Machine-learning estimates, not calculations

monoclinic HfO2 in P21/c, substitutional Si on the O site and a single Mg atom replacing Hf on neighbouring sites
functional: estimated HSE06
binding energy for E_F pinned at the host's own trapped hole's level: 1.3 eV

zinc-blende BAs, Be on B's site next to Mo on B's site
functional: ML-predicted HSE06
binding energy (positive if they attract) (Fermi level at mid-gap): 0.6 eV